Machine-learning estimates for real and hypothetical materials

Formula  Space group  Theory  Highest plasma frequency [eV]
Ti₄GaC₃ MAX phase  -  ML-DFT (r2SCAN)  3.5
SnPt₃Pd₂  Pmc2₁, orthorhombic  ML-DFT (r2SCAN)  4.3
La₂Pt₄MgSb₃  P4̄m2, tetragonal  ML-DFT (r2SCAN)  4.0
SrYPd₂Ga₂  P3̄m1, trigonal  ML-DFT (r2SCAN)  5.6
Zr₂Ni₃GaGe₄  Cmm2, orthorhombic  ML-DFT (r2SCAN)  3.3
Ca₂MgMnAl₆  P4, tetragonal  ML-DFT (r2SCAN)  3.7
Ac₃Os  R3̄, rhombohedral  ML-DFT (r2SCAN)  2.1
La6Ta8AlRh3  Ama2  ML-DFT (r2SCAN)  2.5